Machine-learning estimates, not calculations

compound, functional, remark, work of separation [J/m²]
film of CaI2(0001) [P-3m1] on GaP(111)B [F-43m], ML-r²SCAN+rVV10, -, 0.2
film of Nb3Au(100) [Pm-3n] on Ta2GaC(0001) [P6_3/mmc], ML-r²SCAN+rVV10, -, 5
film of Mo3Al2C(100) [P4_132] on SiO2(001) [I-42d], ML-r²SCAN+rVV10, this method failed a lab check: work of separation, 2.5
Sn(100) on Sn-ended 211 MAX-type Zr2SnC(0001), ML-r²SCAN+rVV10, "this method has passed no lab check, and failed one on pairs that react", 1.5
R-3m TlErS2(0001) on F-43m GaP(111)A, ML-r²SCAN+rVV10, -, 0.4
film of GaN(11-20) [P6_3mc] on La2Pd2O5(100) [P4_2/m], ML-r²SCAN+rVV10, -, 1.4
film of SrHg(110) [Pm-3m] on Tb2O2Te(103) [I4/mmm], ML-r²SCAN+rVV10, this method failed a lab check: work of separation, 1.1
P-3m1 TiS2(0001) on R-3m CuGaO2(01-12), ML-r²SCAN+rVV10, -, 0.5
film of CaMg2N2(0001) [P-3m1] on Bi2O3(010) [P2_1/c], ML-r²SCAN+rVV10, -, 0.6
film of BaHI(001) [P4/nmm] on BeS(110) [F-43m], ML-r²SCAN+rVV10, -, 0.2
film of HfSi(210) [Pnma] on LaZn(100) [Pm-3m], ML-r²SCAN+rVV10, -, 2.4
film of La2O3(01-11) [P-3m1] on SrIn2P2(0001) [P6_3/mmc], ML-r²SCAN+rVV10, -, 1.3
film of PrOCl(001) [P4/nmm] on BaTiO3(110) [P4mm], ML-r²SCAN+rVV10, -, 0.8
F-43m InSb(110) on I-42d CuInS2(110), ML-r²SCAN+rVV10, -, 0.6
film of PdCoO2(01-15) [R-3m] on Sb2Te(0001) [P-3m1], ML-r²SCAN+rVV10, -, 1.8
film of TiSi(001) [Pnma] on FePt(101) [P4/mmm], ML-r²SCAN+rVV10, -, 3.2